At the ML-r2SCAN+U level, orthorhombic FePt2AsO8 [Cmmm] shows a magnetization M of 0.000 μ_B/atom.
According to ML-r2SCAN meta-GGA, monoclinic Pd5Au4Ti2 [P2/m] has an ε_2 at 0.75 eV excluding the intraband (Drude) term of 45.3.
According to ML-r2SCAN meta-GGA, the neutral Yb vacancy (VYb) in cubic YbAg3 [Pm-3m] (ytterbium-rich environment) has a formation energy before relaxation of 2.38 eV.
According to ML-r2SCAN meta-GGA, V12Mo3Pt14 [P63/mcm] has a Young's modulus (Y) of 305 GPa.
According to ML-r2SCAN meta-GGA, C7H4ClFO [P21/c] has a r2SCAN band gap without spin-orbit coupling of 2.99 eV.
At the ML-r2SCAN+U level, orthorhombic CaNi2Fe(AsO4)3 [Imma] shows a highest magnetic moment on any atom of 4.0 μB.
According to ML-r2SCAN meta-GGA, tetragonal Ca6AgZn [I4/mmm] has an electrical resistivity times electron mean free path (ρ·λ) for transport along the best axis of 14.4 ×10⁻¹⁶ Ω m².
According to ML-r2SCAN + spin-orbit coupling, monoclinic Ba3La2Sb4 [P21/m] has an electronic band gap at the r2SCAN+SOC level of 0.29 eV.
According to ML-r2SCAN meta-GGA, monoclinic Ba2VO3(PO4) [Cm] has a highest figure of merit for piezoelectric energy harvesting of 0.35 GPa.
At the ML-HSE06 hybrid DFT level, tetragonal Nb3AlFe2O12 [I41md] shows an index of refraction of 2.30.
At the ML-DD-r2SCANH with spin-orbit coupling level, monoclinic Ba9Cu2Zn4O14 [C2/m] shows a DD-r²SCANH direct–fundamental gap difference E_g,dir − E_g of 0.024 eV.
According to ML-r2SCAN meta-GGA, tetragonal MnSi6Al [P4/mmm] has a B of 125 GPa.
According to ML-r2SCAN meta-GGA, monoclinic CuMgNiCoSe4 [P21/m] has an ε_2 at 0.75 eV excluding the intraband (Drude) term of 18.4.
At the ML-r2SCAN+U level, MgNi2SeO6 [P21/c] shows a B of 168 GPa.
According to ML-r2SCAN+rVV10, a film of orthorhombic LaYO3(100) on cubic TiNiSn(110) has a closest atomic contact across the interface of 1.90 angstrom.
According to ML-r2SCAN meta-GGA, monoclinic Cu2Co5Mo5 [C2/m] has a lowest principal unscreened plasma frequency of 2.34 eV.